Crystal & Space group & Functional & Highest polar longitudinal frequency [cm-1] \\
\hline
Pr2SeSO8F2 & C2/m & ML-r2SCAN & 1194 \\
AgSc5S8 & F-43m & ML-r2SCAN & 398 \\
Ag$_{4}$U$_{2}$ZrO$_{14}$ & R3m, #160 & ML-r2SCAN+rVV10 and r2SCAN & 832 \\
MoOH$_{4}$ & P2$_{1}$/c, #14 & ML-r2SCAN+rVV10 and r2SCAN & 2526 \\